Surrogate-model predictions

- tetragonal SrWO₄(101) covered by hexagonal Ru(101̄0): ML-estimated r2SCAN+rVV10 (remark: this method failed a lab check: work of separation) work of separation 0.88 J/m²
- orthorhombic CaCl₂(010) covered by orthorhombic Pt₂Ge₃(100): ML-estimated r2SCAN+rVV10 (remark: this method failed a lab check: work of separation) work of separation 0.56 J/m²
- tetragonal CuInS₂(101) covered by cubic AlAs(110): ML-estimated r2SCAN+rVV10 work of separation 0.97 J/m²
- orthorhombic TlF(001) covered by cubic LaRu₂(111): ML-estimated r2SCAN+rVV10 (remark: this method failed a lab check: work of separation) work of separation 1.71 J/m²